Estimated by a model fitted to DFT

ML-predicted r2SCAN+rVV10 gives Nb(110) on TiSi2(010) (C49 type) (remark: this method has passed no lab check, and failed one on pairs that react) a W_sep of 4 J/m2. ML-predicted r2SCAN+rVV10 predicts that orthorhombic PtGe(001) on a monoclinic Sr2Ru3O10(10-1) substrate has a W_sep of 2.1 J/m2. ML-predicted r2SCAN+rVV10 gives full-Heusler Co2MnAl(100) on a defect chalcopyrite ZnIn2Se4(100) substrate (remark: this method failed a lab check: work of separation) a W_sep of 1.9 J/m2. ML-predicted r2SCAN+rVV10 gives cubic VN(100) on a cubic KHgF3(110) substrate (remark: this method failed a lab check: work of separation) a W_sep of 2 J/m2. ML-predicted r2SCAN+rVV10 predicts that cubic VN(100) on a body-centered cubic Na(110) substrate has a W_sep of 0.7 J/m2. ML-predicted r2SCAN+rVV10 predicts that P63/mmc Mg(10-11) on Pm-3n W(111) has a W_sep of 3.3 J/m2. ML-predicted r2SCAN+rVV10 gives trigonal TiSe2(0001) on a rhombohedral RbSmS2(0001) substrate (remark: this method failed a lab check: work of separation) a W_sep of 0.3 J/m2. ML-predicted r2SCAN+rVV10 gives orthorhombic YSi(010) on a tetragonal AgInSe2(110) substrate (remark: this method failed a lab check: work of separation) a W_sep of 1.6 J/m2. ML-predicted r2SCAN+rVV10 predicts that Cmc21 Al4CO4(010) on Cmc21 Mg2PN3(100) has a W_sep of 1 J/m2. ML-predicted r2SCAN+rVV10 predicts that face-centered cubic Au(110) on a cubic V3Sb(100) substrate has a W_sep of 3.3 J/m2. ML-predicted r2SCAN+rVV10 predicts that hexagonal Sm(0001) on an orthorhombic InS(101) substrate (remark: this method failed a lab check: work of separation) has a W_sep of 2.3 J/m2. ML-predicted r2SCAN+rVV10 predicts that hexagonal NbB2(10-11) on a chalcopyrite AgAlTe2(110) substrate (remark: this method failed a lab check: work of separation) has a W_sep of 1 J/m2.